Estimates from a network trained on simulations for known or invented materials.

With ML-r2SCAN, we obtain for La₂Zn₂In (Cmmm) a visible transmittance T_vis at a film thickness of 10 nm of 24.5 %.

With ML-r2SCAN, we obtain for Sr₂InGaO₅ (P2₁/c) (evaluated at temperature T = 300 K) a lattice thermal conductivity κ_l in the c direction of 2.83 W/m·K.

Calculations on NdPdSb (F-43m) (evaluated at temperature T = 300 K) with ML-r²SCAN+rVV10 yield a heat-capacity-weighted mean anharmonic linewidth relative to frequency (%) of 1.17.

Calculations on Ca₂La₂Si₃Sb₃Rh₈ (P-4m2) with ML-r2SCAN yield a minimum Drude plasma frequency over polarization directions of 1.91 eV.

With ML-r2SCAN, we obtain for Na8PtO6 (R-3) (at 300 K) a lattice thermal conductivity (k_L) of 3.7 W/m·K.

With ML-r²SCAN+rVV10, we obtain for Zn₂OSe (Cm) an elastic anisotropy index Aᵁ of 0.72.

With ML-r²SCAN + SOC, we obtain for Rb₂Na₂GaAgI₄Cl₃ (Pmm2) a conduction-band spin splitting of 0.3 meV.

Calculations on Fe₈BeB₁₅ (P1) with ML-r2SCAN yield a lowest plasmon energy of 22.5 eV.